Estimated by a model fitted to DFT

[ML-predicted HSE06] α-quartz SiO2 (P3_221), yttrium–zinc defect pair (Y_Si–Zn_Si): binding energy Eb for (Y_Si-Zn_Si)^-3 from Y_Si^-1 + Zn_Si^-2 (positive = bound) = -1.76 eV
[surrogate HSE06] cubic AlAs, tellurium–zirconium defect pair (Te_As–Zr_Al): binding energy Eb for EF at the VBM (positive = bound) = -0.31 eV
[ML-predicted HSE06] hexagonal La2O3 (P-3m1), lithium–oxygen defect pair (Li_i–O_i) (remark: shallow levels aren't counted): (-1/+1) CTL above the VBM = 1.98 eV
[ML-predicted HSE06] w-AlN, sulfur–tin defect pair (S_N–Sn_Al): binding energy Eb for (S_N-Sn_Al)^-1 from S_N^0 + Sn_Al^-1 (positive = bound) = 1 eV
[ML-predicted HSE06] monoclinic ZrO2 (P2_1/c), fluorine–nitrogen defect pair (F_i–N_i): binding energy Eb for neutral defects (positive = bound) = 2.16 eV
[estimated r2SCAN] rock salt MgO (Fm-3m), manganese interstitial migration, neutral charge state: migration barrier = 0.25 eV
[ML-predicted HSE06] β-Ga2O3 (C2/m), F on O's site next to Ta on Ga's site: binding energy Eb for neutral defects (positive = bound) = 0.01 eV
[surrogate HSE06] cubic ZnTe, tantalum–potassium defect pair (Ta_Zn–K_i) (remark: shallow levels aren't counted): (0/+1) CTL above the VBM = 1.53 eV
[estimated HSE06] Si2N2O (Cmc2_1), iron–niobium defect pair (Fe_Si–Nb_Si) (remark: shallow levels aren't counted): (-1/0) CTL above the VBM = 3.54 eV
[ML-r2SCAN] Si (Fd-3m), In migration by the vacancy mechanism, diamond-cubic, on Si's site, paired with a vacancy of Si, charge +1: migration barrier = 2.12 eV
[ML-estimated HSE06] zinc-blende ZnSe (F-43m), C on Zn's site next to Sn on Zn's site: binding energy Eb for (C_Zn-Sn_Zn)^+4 from C_Zn^+2 + Sn_Zn^+2 (positive = bound) = -1.04 eV
[ML-predicted HSE06] tetragonal SrTiO3 (I4/mcm), In on Ti's site next to interstitial Co (remark: shallow levels aren't counted): (+1/+2) CTL above the VBM = 0.98 eV
[ML-predicted HSE06] zinc blende Si0.5Ge0.5, sulfur–hydrogen defect pair (S_Ge–H_i), ordered arrangement of the alloy atoms: binding energy Eb for EF at midgap (positive = bound) = 1.45 eV
[ML-HSE06] zincite (ZnO), nitrogen–fluorine defect pair (N_O–F_i) (remark: shallow levels aren't counted): (+1/+2) CTL above the VBM = 0.79 eV
[ML-HSE06] rutile SnO2 (P42/mnm), Mg on Sn's site next to interstitial Cr: binding energy Eb for (Mg_Sn-Cr_i)^+1 from Mg_Sn^-2 + Cr_i^+3 (positive = bound) = 3.68 eV
[ML-estimated HSE06] ZB GaAs, beryllium–tungsten defect pair (Be_Ga–W_Ga) (remark: shallow levels aren't counted): (+1/+2) CTL above the VBM = 0.4 eV